Surrogate-model predictions

Formula & Theory & Remark & Work of separation [J/m²] \\
\hline
CsPbCl$_3$(100) (Pm-3m) grown on NaInSe$_2$(10-14) (R-3m) & estimated r²SCAN+rVV10 & - & 0.46 \\
CuPd(110) on Re-terminated ReB$_2$(0001) (rhenium diboride type) & estimated r²SCAN+rVV10 & this method has passed no lab check, and failed one on pairs that react & 4.36 \\
PdCoO$_2$(0001) (R-3m) grown on YMg(100) (Pm-3m) & estimated r²SCAN+rVV10 & - & 5.73 \\
Pm-3m LaZn(100) on P63/mmc Dy(10-10) & estimated r²SCAN+rVV10 & - & 2.25 \\
In(110) (I4/mmm) grown on Nb$_5$Te$_4$(110) (I4/m) & estimated r²SCAN+rVV10 & - & 0.7 \\
AlN(10-10) (P6$_3$mc) grown on GaTe(20-1) (C2/m) & estimated r²SCAN+rVV10 & - & 0.35 \\
Pm-3m LaPb3(100) on Pm-3m LaZn(110) & estimated r²SCAN+rVV10 & - & 1.6 \\
Pd$_7$Se$_4$(010) (P2$_1$2$_1$2) grown on Ti$_5$Se$_4$(110) (I4/m) & estimated r²SCAN+rVV10 & - & 1.64 \\
Mo(110) on Pt-terminated PtCoO$_2$(0001) (delafossite type) & estimated r²SCAN+rVV10 & this method has passed no lab check, and failed one on pairs that react & 6.61 \\
SrSn(010) (Cmcm) grown on Gd$_2$BiO$_2$(101) (I4/mmm) & estimated r²SCAN+rVV10 & - & 0.9 \\
V$_2$AlC(0001) (P6$_3$/mmc) grown on KMnF$_3$(100) (Pm-3m) & estimated r²SCAN+rVV10 & this method failed a lab check: work of separation & 2.26 \\
P63/mmc LaSeF(0001) on P63/mmc WS2(0001) & estimated r²SCAN+rVV10 & - & 0.23 \\